Rough figures, taken from calculations and perturbed at random

formula; space group; case; theory; remark; result
wurtzite GaN; P63mc; Cd_Ga-Ga_i complex; approximate HSE06; -; pair binding energy at total charge +2 2.43 eV
silicon; -; B at a Si site paired with S at a Si site; approximate HSE06; -; binding energy at E_F = mid-gap 0.63 eV
monoclinic HfO2; P21/c; one Cu atom in an interstitial position next to one N atom in place of a host O atom; approximate HSE06; "N_O–Cu_i(+5) may not be converged; the host may rearrange around N_O(+3)"; binding energy of the pair in charge state +5 -1.23 eV
α-quartz SiO2; -; 1NN complex of Ge on the Si sublattice with the B-on-Si substitution; approximate HSE06; -; binding energy (attraction positive) for B_Si(0) + Ge_Si(0) → B_Si–Ge_Si(0) 0.15 eV
4H-SiC; -; Ti occupying one Si site and the C monovacancy side by side; approximate HSE06; -; charge-conserving binding energy for Ti_Si(0) + v_C(0) → Ti_Si–v_C(0) 2.49 eV
Hf0.5Zr0.5O2 in hafnia's polar orthorhombic form, with Hf and Zr in alternate (001) planes; -; carbon on the oxygen site paired with lanthanum replacing a zirconium atom; approximate HSE06; -; binding energy (positive if they attract) (C_O(-2) + La_Zr(-1) → C_O–La_Zr(-3)) -0.59 eV
monoclinic ZrO2; -; nearest-neighbour pair of Cl occupying one O site and one O atom in an interstitial position; approximate HSE06; -; binding energy (attraction positive) for Cl_O(+1) + O_i(-2) → Cl_O–O_i(-1) 0.77 eV
InGaZnO4; P2/m; vacant In site in the first coordination shell of the Zn_Ga substitutional defect, an ordered alloy; approximate HSE06; Zn_Ga–v_In can rearrange into a lower defect; binding energy (positive if they attract) (Zn_Ga(-1) + v_In(-2) → Zn_Ga–v_In(-3)) -0.01 eV